## LiIn15Cu14Se8S22 in Pm
ML-r2SCAN results
high-frequency dielectric constant: 9.1

## Sr4Ca2Cu3N6 in C222, Vac(N)^{0}, N-rich
ML-r2SCAN results
energy of formation: 0.33 eV

## Ca(001) on ZrC(001) (rock salt structure)
ML-r2SCAN+rVV10 results
remark: this method failed a lab check
ideal work of separation (W_sep): 1.33 J m-2

## C13H9CuN3O3S2 in P-1
ML-r2SCAN+rVV10 results
G: 6.6 GPa

## a-SiO2 with a CoIr overlayer
ML-r2SCAN results
remark: a learned potential made the glass; this method failed a lab check
gate electrode EWF: 4.73 eV

## VMo3Ga2C2 in P3m1
ML-r2SCAN results
room-temperature resistivity: 35.7 uOhm cm

## ordered Cs1.5K1.5TaTe4 in C2/c
ML-r2SCAN results
ε_elec from r2SCAN: 4.49

## Ca2ScSbO6 in Pc
ML-r2SCAN results
bulk modulus: 158 GPa

## Ba4FeTaO8 in Cmmm, (111) surface plane, from the bulk band edges
ML-r2SCAN+U results
E_vac − E_VBM: 3.38 eV

## CuAs(PO4)2 in P21/m, at 300 K
ML-r2SCAN results
κL (isotopically pure): 3.3 W m⁻¹ K⁻¹

## CsBiPPd in P4/nmm
ML-HSE06 results
estimated VBM–CBM gap: 0.00 eV

## InxGa1−xAs (x = 0.25)/GaAs1−xPx (x = 0.625) heterojunction, strained to In0.125Al0.875As (001)
ML-HSE06 with spin–orbit coupling results
remark: this method failed a lab check
conduction band offset ΔEc (positive if lower in In0.25Ga0.75As): 0.45 eV

## YPt4B in P6/mmm
ML-r2SCAN results
room-temperature resistivity: 29.7 uOhm cm

## glassy Y0.39Al0.32W0.29O1.22N0.48
ML-r2SCAN+rVV10 results
remark: a learned potential made the glass
formation energy per atom: -2.65 eV/atom

## Cs3Ba4Pb8Se15 in P3m1
ML-r2SCAN+rVV10 results
enthalpy of formation: -1.20 eV/atom

## Ba8Ca8Y7Pu8O45(BO3) in P1
ML-HSE06 results
estimated VBM–CBM gap: 2.67 eV